According to ML-DFT-HSE06, C13H11ClO4 (space group #2) has a predicted minimum direct band gap of 3.53 eV.

At the ML-HSE06+D3 level, W18Se35S (space group P3m1) shows a predicted minimum direct band gap of 1.48 eV.

According to ML-DFT-r2SCAN, Na3B(OH)6 (space group #167) has a predicted minimum direct band gap of 4.75 eV.

According to ML-DFT-HSE06, Tl2HgCl2F2 (space group I4/mmm) has a predicted minimum direct band gap of 3.62 eV.

At the ML-DFT-HSE06 level, Ge18H20Sn2 (space group P-1) shows a predicted minimum direct band gap of 2.03 eV.

At the ML-DFT-HSE06 level, FeY2O4 (space group Fd-3m) shows a predicted minimum direct band gap of 3.33 eV.

According to ML-DFT-HSE06, Rb2Si6Ge2Se14O3 (space group #8) has a predicted minimum direct band gap of 3.13 eV.

According to ML-DFT-HSE06, K3In(O2)4 (space group #198) has a predicted minimum direct band gap of 4.37 eV.

At the ML-DFT-HSE06 level, Tl3CuI5 (space group #140) shows a predicted minimum direct band gap of 1.22 eV.

According to ML-DFT-HSE06, Na2Zr7N10 (space group C2/m) has a predicted minimum direct band gap of 2.15 eV.

According to ML-DFT-HSE06, RbMgTiCl6 (space group #9) has a predicted minimum direct band gap of 2.90 eV.

According to ML-DFT-HSE06, ZrTe2O8 (space group C2/c) has a predicted minimum direct band gap of 3.80 eV.